# Values estimated by a neural network for known or invented materials (not calculations)

Q: What does ML-r2SCAN give for monoclinic Ba2Mn3Pt2 (space group C2/m)?
A: The Poisson's ratio σ is 0.306.

Task: estimate the ML-r2SCAN result for SrMg2AuAl (space group P21).
Answer: ω_p,min 3.89 eV